ML-hybrid DFT (HSE06) predicts that LiMnFeO3 (Cm) has a high-frequency dielectric constant of 4.1.
ML-hybrid DFT (HSE06) gives LaCr(PO₄)₂ (P-3m1, trigonal) a high-frequency dielectric constant of 3.2.
ML-r2SCAN+U predicts that Pb₁₀Mg₂Al₂OsTa₂W₃F₃₀ (Immm, orthorhombic) has a high-frequency dielectric constant of 4.0.
ML-DFT (r2SCAN) gives Ga2Si2Se7 (C2) a high-frequency dielectric constant ε_∞ (r2SCAN) of 6.5.
ML-PBE0 predicts that Cs₂ErAlO₄ (I-4, tetragonal) has a high-frequency dielectric constant of 2.9.
ML-DFT (r2SCAN) predicts that calcium metasilicate (C2/c, monoclinic) has a high-frequency dielectric constant of 2.7.
ML-r2SCAN+U and HSE06 predicts that CaSi₂VO₇ (P2₁/c, monoclinic) has a high-frequency dielectric constant of 3.3.
ML-DFT (r2SCAN) predicts that NaLiSrMgF₆ (Pc, monoclinic) has a high-frequency dielectric constant ε_∞ (r2SCAN) of 2.1.
ML-hybrid DFT (HSE06) predicts that lead titanium oxide (P4mm, tetragonal) has a high-frequency dielectric constant of 5.5.
ML-DFT (r2SCAN) gives CaLa₂AlNO₅ (P-1, triclinic) a high-frequency dielectric constant of 4.5.
ML-DFT (r2SCAN) gives As2P4Pb9S8O16 (R-3c) a high-frequency dielectric constant of 5.2.
ML-r2SCAN and r2SCAN+rVV10 predicts that CsHg₅Cl₁₁ (C2/m, monoclinic) has a high-frequency dielectric constant of 3.5.
ML-r2SCAN and r2SCAN+rVV10 gives Ca₈Si₂PoS₁₀ (P2₁/c, monoclinic) a high-frequency dielectric constant of 5.5.
ML-DFT (r2SCAN) gives KCN2H (Pbcm) a high-frequency dielectric constant of 2.5.
ML-r2SCAN+U+rVV10 and HSE06 gives CoRu₂O₃Br₂ (P-1, triclinic) a high-frequency dielectric constant of 6.7.
ML-r2SCANh gives K4LiTa5O15 (Pmm2) a high-frequency dielectric constant of 4.4.